# A fitted model's guesses for possibly hypothetical materials (not calculations)

[ML-r2SCAN] amorphous Co61Bi32B7 (remark: a learned potential made the glass): density = 9.65 g/cm³
[ML-HSE06+SOC] In0.125Ga0.875As0.1875Sb0.8125/InAs0.8125Sb0.1875 on GaSb(110) (remark: this method failed a lab check): electron barrier from the first layer into the second = -0.54 eV
[ML-r2SCAN] Sr6MgIn5 in Immm: energy of formation = -0.44 eV/atom
[ML-r2SCAN] BaZn2Sn2O7 in Cmcm, Sn and Zn on each other's sites, charge: 0: energy to exchange two nearby atoms = 0.77 eV